Estimates, from a fitted model

Each compound, then its ML-estimated lattice constant c [Angstrom]
Ho2Ge3Rh (space group No. 190): 5.29
Ir2AlB2Rh5 (space group No. 127): 3.840
Sr2Au6As5 (space group I4/mmm): 13.67
W0.22Mo0.78C (space group No. 187): 4.509
Pb3Nd5Cl (space group No. 193): 7.63
KBi(SO4)2 (space group I41/a): 15.67
WK2F6 (space group No. 164): 5.99
Ba13Si10H12S34F10 (space group No. 148): 10.86
YBaPO (space group No. 129): 15.38
Tb2Nb3Si4 (space group P41212): 6.36
IrCoMn3O6 (space group No. 167): 11.88
DyCr6Si6 (space group P6/mmm): 7.55
W1.9Os0.1 (space group No. 123): 8.51
GdLi3O3 (space group No. 176): 6.91
NdNaSe2 (space group No. 166): 21.17
ZnScAsO (space group No. 166): 18.32
Cu0.3Ag0.7Bi0.96Te2 (space group No. 122): 17.31
Ge0.72Sn0.28Sb2Te4 (space group No. 166): 38.88
Al17Dy2 (space group No. 166): 9.87
PbCs3I5 (space group No. 76): 14.87
Cu3As4O9 (space group R3): 8.10
Ni2CaSb2 (space group No. 139): 10.70
Ru2YbSi2 (space group No. 139): 9.51
Zn3V2SrH2O10 (space group No. 166): 12.33